Machine-learning estimates, not calculations

Task: estimate the ML-r²SCAN+rVV10 result for C15 NdPt₂ (100) covered by cubic LaPt₂ (100).
Answer: separation work 3.85 J m-2

Task: estimate the ML-r²SCAN+rVV10 result for hexagonal ZrB₂ (0001) covered by tetragonal FePt (100).
Answer: separation work 4.95 J m-2

Q: What does ML-r²SCAN+rVV10 give for A15 Nb₃Te (100) covered by cubic RhSi (100)?
A: The separation work is 3.39 J m-2.

Q: What does ML-r²SCAN+rVV10 give for bcc V (100) covered by cubic V₃Ge (100)?
A: The separation work is 4.54 J m-2.

Task: estimate the ML-r²SCAN+rVV10 result for Cmcm Hf3AlN(021) on P-3m1 AgScSe2(10-10) (remark: this method failed a lab check: work of separation).
Answer: separation work 2.28 J m-2

Q: What does ML-r²SCAN+rVV10 give for I4/mmm Bi2O2Se(103) on I4/mmm Bi2O2Te(103)?
A: The separation work is 1.2 J m-2.

Q: What does ML-r²SCAN+rVV10 give for rock-salt NdSb (100) covered by tetragonal NbP (001)?
A: The separation work is 2.38 J m-2.

Task: estimate the ML-r²SCAN+rVV10 result for β′-NbRu (110) covered by orthorhombic Fe₃C (110).
Answer: separation work 4.36 J m-2

Task: estimate the ML-r²SCAN+rVV10 result for F-43m ZnTe(100) on Pna21 ZnCl2(010).
Answer: separation work 0.75 J m-2

Task: estimate the ML-r²SCAN+rVV10 result for cubic TiRu (100) covered by hexagonal WN (101̄0).
Answer: separation work 4.32 J m-2

Task: estimate the ML-r²SCAN+rVV10 result for tetragonal Nb₄O₅ (100) covered by B2 TbMg (111).
Answer: separation work 3.21 J m-2

Task: estimate the ML-r²SCAN+rVV10 result for cubic MgAu (100) covered by tetragonal Hf₂Si (101).
Answer: separation work 3.05 J m-2

Task: estimate the ML-r²SCAN+rVV10 result for Pm-3m PrHg(110) on Pmc21 AlInN2(010) [wurtzite (10-10)] (remark: this method failed a lab check: work of separation).
Answer: separation work 2.51 J m-2

Task: estimate the ML-r²SCAN+rVV10 result for orthorhombic Sn₂S₃ (001) covered by tetragonal Fe₂B (211) (remark: this method failed a lab check: work of separation).
Answer: separation work 1.42 J m-2

Task: estimate the ML-r²SCAN+rVV10 result for orthorhombic BiVO₄ (010) covered by perovskite YScO₃ (110).
Answer: separation work 1.6 J m-2

Q: What does ML-r²SCAN+rVV10 give for Fm-3m Ac(100) on P63/mmc Re(0001)?
A: The separation work is 2.97 J m-2.